Estimates for ideal, clean interfaces

iron (110)/scheelite-type hafnium germanate (112) stack; ML-r²SCAN+rVV10 (remark: this method failed a lab check: a work of adhesion's change between two substrates); interfacial work of separation: 2.31 J m-2
Sb(0001) on Ta2C(01−12) (anti-CdI2 structure); ML-r²SCAN+rVV10 (remark: this method has passed no lab check, and failed one on pairs that react); interfacial work of separation: 2.27 J m-2
orthorhombic Hf3AlN (021)/tetragonal germanium dioxide (101) stack; ML-r²SCAN+rVV10 (remark: this method failed a lab check: work of separation); interfacial work of separation: 4.39 J m-2
cubic Ca3BiN (110)/cubic copper tantalum telluride (110) stack; ML-r²SCAN+rVV10; interfacial work of separation: 0.91 J m-2
monoclinic bismuth vanadate (11-1)/hexagonal tungsten diselenide (0001) stack; ML-r²SCAN+rVV10; interfacial work of separation: 0.32 J m-2
P63/mmc Zr(10-11) on P63/mmc Ti(10-10); ML-r²SCAN+rVV10; interfacial work of separation: 3.92 J m-2
Pm-3m TmMg(110) on F-43m NbRuSb(100); ML-r²SCAN+rVV10 (remark: this method failed a lab check: work of separation); interfacial work of separation: 2.78 J m-2
Pnma CsPbBr3(010) on Pnma SrSnO3(101); ML-r²SCAN+rVV10; interfacial work of separation: 1.09 J m-2
lead (111)/Sn-terminated orthorhombic perovskite-type strontium stannate (010) stack; ML-r²SCAN+rVV10 (remark: this method failed a lab check: a work of adhesion's change between two substrates); interfacial work of separation: 0.94 J m-2
R-3m PtTe(0001) on I41/amd BaCu2O2(100); ML-r²SCAN+rVV10 (remark: this method failed a lab check: work of separation); interfacial work of separation: 0.73 J m-2
hexagonal titanium diboride (10-11)/hexagonal cadmium selenide (0001)B stack; ML-r²SCAN+rVV10 (remark: this method failed a lab check: work of separation); interfacial work of separation: 1.61 J m-2
cubic YbIn (100)/cubic indium antimonide (110) stack; ML-r²SCAN+rVV10 (remark: this method failed a lab check: work of separation); interfacial work of separation: 1.56 J m-2